Machine-learning estimates, not calculations

Compound & Space group & Case & Method & Result \\
\hline
beta-Ga2O3 & C2/m & C on Ga's site next to S on O's site & ML-predicted HSE06 hybrid DFT & binding energy E$_{b}$ for C$_{Ga}^{+1}$ + S$_{O}^{+2}$ ⇌ (C$_{Ga}$-S$_{O}$)$^{+3}$ (energy released on pairing) 0.94 eV \\
diamond cubic Si & - & Sr$_{Si}$-Co$_{i}$ complex & ML-estimated HSE06 hybrid DFT & binding energy E$_{b}$ for Sr$_{Si}^{0}$ + Co$_{i}^{+1}$ ⇌ (Sr$_{Si}$-Co$_{i}$)$^{+1}$ (energy released on pairing) 0.91 eV \\
wurtzite GaN & P6$_{3}$mc & Sn$_{Ga}$-Be$_{i}$ complex & ML-estimated HSE06 hybrid DFT & binding energy E$_{b}$ for Sn$_{Ga}^{+1}$ + Be$_{i}^{+2}$ ⇌ (Sn$_{Ga}$-Be$_{i}$)$^{+3}$ (energy released on pairing) -1.06 eV \\
cuprite (Cu$_{2}$O) & - & V$_{O}$-K$_{i}$ complex & estimated HSE06 hybrid DFT & binding energy E$_{b}$ for V$_{O}^{0}$ + K$_{i}^{+1}$ ⇌ (V$_{O}$-K$_{i}$)$^{+1}$ (energy released on pairing) 0.22 eV \\